SrSi$_{6}$C$_{8}$ (space group Imm2, orthorhombic), carbon vacancy (V$_\text{C}$), in the growth environment that most promotes this defect by ML-r2SCAN with HSE06 band edges (remark: further charges may be stable) → formation energy for E$_{F}$ in the middle of the band gap 2.20 eV
ThCu$_{2}$Ge$_{2}$ (space group C2/m, monoclinic) by ML-r2SCAN → bare plasma frequency ω$_{pl}$ 2.99 eV
NaLaMn$_{2}$As$_{2}$O (space group P1, triclinic) by ML-r2SCAN and PBEsol+U → ε(0) 19.8
IrTaO$_{5}$ (space group Cmmm, orthorhombic) by ML-HSE06 → predicted E$_{g}$ 0.13 eV
CsHf2GeTe2 (space group P63/mmc) by ML-r2SCAN+rVV10 → elastic shear modulus 33.4 GPa
Cd$_{4}$Zn$_{3}$Si$_{3}$O$_{12}$Se (space group P$\bar{4}$3n, cubic) by ML-r2SCAN (remark: without LO-TO splitting) → top zone-centre optical mode 940 cm^-1
Sc$_{46}$Ga$_{15}$Zn$_{47}$ (space group Fm$\bar{3}$m, cubic) by ML-r2SCAN → predicted E$_{g}$ 0.00 eV
La$_{2}$Ni$_{4}$Pt$_{6}$Rh (space group Fmmm, orthorhombic) by ML-r2SCAN → E$_{f}$ -0.62 eV/atom
LaRh$_{2}$/Si(110) contact by ML-r2SCAN → interfacial energy σ -0.93 J m-2
Cs$_{2}$InAlTe$_{4}$ (space group I$\bar{4}$, tetragonal), substitutional magnesium impurity at the indium site (Mg$_\text{In}$) by ML-r2SCAN+rVV10 with HSE06 band edges (remark: further charges may be stable) → transition level ε(1+/0) measured from the VBM 0.31 eV
(211) Er$_{2}$NpO$_{6}$ surface (space group P4$_{2}$/mnm, tetragonal), from the bulk band edges by ML-HSE06 (remark: 4f levels left out) → valence band maximum below the vacuum level 7.14 eV
Ba$_{3}$Mg$_{10}$In$_{4}$Ag$_{16}$ (space group Immm, orthorhombic) by ML-r2SCAN → bare plasma frequency ω$_{pl}$ 4.04 eV
(10$\bar{1}$0) ZnAlAsTe surface (space group P6$_{3}$mc, hexagonal) by ML-r2SCAN → valence band maximum below the vacuum level 5.40 eV
(130) Y$_{3}$GaSe surface (space group Cmcm, orthorhombic) by ML-r2SCAN → workfunction 3.31 eV
Sr$_{6}$MnCo$_{2}$Si$_{9}$ (space group P$\bar{6}$, hexagonal) by ML-r2SCAN → incompressibility 62 GPa
amorphous Ta74W26 at 1.748 g/cm³ by ML-r2SCAN+rVV10 (remark: a learned potential made the glass) → formation energy E$_{f}$ 0.31 eV/atom